Rough figures, taken from calculations and perturbed at random

Calculations on mobile interstitial Ti, q = +4 in InGaZnO4 (ordered crystalline) with approximate HSE06 (remark: In r2SCAN a form with the displaced host atom further from the guest, or the host further rearranged, lies up to 0.9 eV below the lowest compact form) yield a migration barrier (along [0 1 0]) of 1.42 eV.
With approximate HSE06, we obtain for Ti at a site normally held by Hf adjacent to Si on the Hf sublattice in ferroelectric orthorhombic HfO2 a -2/-3 thermodynamic level (from VBM) of 4.67 eV.
Calculations on As migration by the interstitial mechanism in SiC (F-43m) (3C, charge +1, unpaired electrons: 2) with approximate HSE06 (remark: If the spin changes on the way, to 0 unpaired electrons, the barrier in r2SCAN could be as low as 3.18 eV; If the spin changes on the way, to 0 unpaired electrons, the barrier in HSE06 could be as low as 3.10 eV) yield an activation energy for migration (in all three dimensions) of 3.05 eV.
Calculations on Fe atom at an interstitial site in the 0 charge state in monoclinic ZrO2 (unpaired electrons: 2) with approximate r2SCAN yield a migration barrier (within the (1 0 0) plane) of 2.14 eV.